Approximate values from a learned model for materials that may not exist (not first-principles results):

ML-r2SCAN meta-GGA predicts that Mo₃Ni₂₀B₆ (space group Fm3̄m) has an interband ε2 (1.5 eV) of 35.
ML-r²SCAN+rVV10 gives P-6m2 MoC(11-20) on P63/mmc TiS(10-10) a contact potential of 0.4 eV.
ML-r2SCAN meta-GGA gives Pa₂Fe₃Co (space group Cmcm) an interband ε2 (1.25 eV) of 45.
ML-r²SCAN+rVV10 and r²SCAN predicts that ZnSc₃AsTe₄ (space group P1) has a largest clamped film e31f of 0.26 C/m².
ML-r2SCAN meta-GGA predicts that BaLaNaTeSe2 (space group Cmcm) has a r2SCAN gap without the coupling of 2.0 eV.
ML-r2SCAN meta-GGA gives Ti₃CuRu₂O₁₁ (space group P1̄) a largest atomic moment of 1.1 μB.
ML-GW (G0W0@r²SCAN) gives Ga₇AlSb₈ (space group F4̄3m) an estimated band gap with spin-orbit coupling of 0.7 eV.
ML-r2SCAN meta-GGA predicts that Th4Mg3Zn (space group Pmm2) has an interband ε2 (5 eV) of 4.6.